ML estimates for materials that may not exist:

Task: estimate the ML-r²SCAN result for Sr$_4$Be$_2$GePd$_3$O$_{14}$ [Cm, No. 8].
Answer: low-frequency dielectric constant 13

Task: estimate the ML-r²SCAN+rVV10 result for a cubic Ge(100)/triclinic Nb$_2$Se$_9$(001) junction (remark: this method failed a lab check).
Answer: work of separation W$_{sep}$ 1.1 J m⁻²

Task: estimate the ML-r²SCAN result for Ca$_3$PtN [P1, No. 1].
Answer: resistivity ρ at 300 K 44 μΩ cm

Task: estimate the ML-r²SCAN and HSE06 result for Pb$_2$(SO$_4$)F$_2$ [C2/c, No. 15].
Answer: low-frequency dielectric constant 29

Task: estimate the ML model of the study of adsorption in HSE06+D4 (starting from r²SCAN's structures) result for the CuSb$_4$AlAs$_6$ (1 0 1) surface [C222, No. 21].
Answer: HSE06-D4 adsorption energy of CO -0.7 eV

Q: What does ML-r²SCAN with HSE06 band edges give for a selenium atom occupying an oxygen lattice site (SeO) in AgCd$_2$AlO$_4$ [I$\bar{4}$2m, No. 121] (remark: further charges may be stable)?
A: The donor level (+/0) above E$_v$ is 0.5 eV.

Task: estimate the ML-HSE result for Sm$_2$Be$_2$GeO$_7$ [P$\bar{4}$2$_1$m, No. 113] (remark: 4f levels left out).
Answer: predicted bandgap 6.3 eV

Q: What does ML-r²SCAN, quasi-harmonic to first order give for Ti$_7$ZrO$_4$Cl$_4$ [P4/mmm, No. 123]?
A: The mean linear thermal expansion coefficient at 300 K from r2SCAN is 13 10⁻⁶/K.

Task: estimate the ML-r²SCAN+rVV10 result for the BN(0001) (layered boron nitride type)/Ag(111) interface (remark: this method failed a lab check).
Answer: work of separation W$_{sep}$ 0.4 J m⁻²

Q: What does ML-r²SCAN give for Fe$_8$O$_3$N$_2$ [R$\bar{3}$m, No. 166]?
A: The resistivity ρ at 300 K is 109 μΩ cm.

Q: What does ML-r²SCAN give for PdAs2 on O-terminated diamond(001)?
A: The areal energy density of the interface is -0.9 J m⁻².

Task: estimate the ML-HSE result for Na$_2$TaN$_2$ [P$\bar{3}$m1, No. 164].
Answer: predicted bandgap 0.0 eV